# Surrogate-model predictions for possibly hypothetical materials (not simulated directly)

With ML-DFT (PBEsol), we obtain for ScMgAu2 [Fm-3m] a resistivity at 300 K of 13.1 μΩ cm.